Estimates, from a fitted model

Columns: ML-estimated fundamental band gap [electron-volts]; ML-estimated volume per atom [Å³]; ML-estimated Debye θ [K]; ML-estimated room-temperature thermal conductivity [W/(cm K)]
Sr<sub>2</sub>BP<sub>2</sub>F = 2.0, 22.2, 300, 0.0234
Sr<sub>3</sub>NbBi<sub>4</sub>Cl<sub>3</sub>O<sub>10</sub> = 3.0, 17.82, 260, 0.0092
LuSr<sub>2</sub>Yb<sub>2</sub>V<sub>3</sub>O<sub>14</sub> = 3.4, 13.83, 400, 0.0245
Sr<sub>3</sub>HfTi<sub>2</sub>O<sub>9</sub> = 3.3, 12.50, 490, 0.0482
Ba<sub>4</sub>Ge<sub>6</sub>S<sub>9</sub>Br<sub>14</sub> = 3.5, 30.5, 170, 0.0057
Pb<sub>0.1</sub>Sn<sub>0.9</sub>Br<sub>2</sub> = 3.1, 31.2, 120, 0.0054
Cu<sub>0.05</sub>Hf<sub>0.95</sub>Ti<sub>0.05</sub>Se<sub>2</sub> = 0.9, 24.4, 200, 0.0312
NdTaAg<sub>6</sub>Ge<sub>3</sub>O<sub>13</sub> = 2.6, 14.00, 260, 0.0087
MoNCl<sub>2.8</sub>F<sub>0.2</sub> = 2.0, 24.1, 160, 0.0139
Ca<sub>5</sub>TaN<sub>5</sub> = 2.1, 16.38, 440, 0.0326
Ba<sub>3</sub>Cu<sub>2</sub>(BrO<sub>2</sub>)<sub>2</sub> [I4/mmm, no. 139] = 1.7, 20.2, 250, 0.0234
Ba<sub>4</sub>WP<sub>2</sub>O<sub>12</sub> [R3m, no. 160] = 4.0, 15.24, 310, 0.0161
Na<sub>3</sub>GeBi<sub>3</sub>Te<sub>7</sub> = 0.36, 31.8, 150, 0.00429
CuAl0.9Ga0.1S2 = 3.3, 18.49, 380, 0.0299
P<sub>0.9</sub>As<sub>0.1</sub> = 0.39, 19.95, 300, 0.090
Ba<sub>4</sub>BeP<sub>4</sub>Se<sub>11</sub> = 2.1, 28.5, 180, 0.0083
Sr<sub>2</sub>CoAg<sub>2</sub>(TeO)<sub>2</sub> = 1.4, 19.95, 190, 0.0121
In<sub>0.9</sub>TeP<sub>0.1</sub> = 0.73, 32.1, 170, 0.0077
HoGaO<sub>3</sub> = 5.1, 11.61, 500, 0.067
EuCdSiSe<sub>4</sub> = 2.4, 26.7, 200, 0.0108
LiAsS2Pt = 1.3, 18.06, 260, 0.0306
Rb<sub>0.96</sub>K<sub>0.04</sub>Cd<sub>4</sub>Ga<sub>5</sub>Se<sub>12</sub> = 2.2, 26.7, 190, 0.0111
Zn1.5516Pd0.1724H2.447Cl = 4.0, 15.09, 230, 0.0160
K2Ce(AsO4)2 [P21/c] = 2.6, 16.18, 320, 0.0232
Er<sub>2</sub>OSe<sub>2</sub> = 2.2, 20.9, 250, 0.0201
CuSbPbS1.26Se1.74 = 1.0, 24.3, 190, 0.0054
GaCu2Te3 [Cc] = 0.57, 26.2, 210, 0.054
As<sub>0.92</sub>Si<sub>0.08</sub>PPt = 0.59, 16.63, 400, 0.139
Na<sub>0.9</sub>Li<sub>0.1</sub>GeSbO<sub>5</sub> = 4.2, 12.36, 460, 0.0402
ZnPO = 2.0, 14.73, 400, 0.0454
LaCl<sub>2.8</sub>Br<sub>0.2</sub> = 6.6, 27.2, 230, 0.0110
CsBa<sub>0.06</sub>Cd<sub>3.94</sub>Ga<sub>5</sub>S<sub>12</sub> = 3.1, 24.0, 240, 0.0134